HfZr₂C₃ (space group #71) by ML-r²SCAN -> bulk modulus 238 GPa
ScMn₂C₃ (space group #194) by ML-r²SCAN -> bulk modulus 203 GPa
SrIr₂Si₂ (space group #139) by ML-r²SCAN -> bulk modulus 113 GPa
TaSi₅Mo₄ (space group #123) by ML-r²SCAN -> bulk modulus 234 GPa
Hf₂SiS (space group #194) by ML-r2SCAN+rVV10 -> bulk modulus 141 GPa
Mg2Sc3CrS8 (space group R-3m) by ML-r²SCAN -> bulk modulus 78 GPa
ZnInAlTe₂Se₂ (space group #1) by ML-r2SCAN+rVV10 -> bulk modulus 37.6 GPa
Hf₆PoB₃Se₆ (space group #38) by ML-r2SCAN+D4 -> bulk modulus 54 GPa
Li5YO4 (space group Immm) by ML-r2SCAN+rVV10 -> bulk modulus 100 GPa
PdRu₂O₆ (space group #150) by ML-r²SCAN -> bulk modulus 237 GPa
Cs₂NH₂ (space group #5) by ML-r²SCAN -> bulk modulus 9.0 GPa
Hf₂TaN₃ (space group #164) by ML-r²SCAN -> bulk modulus 304 GPa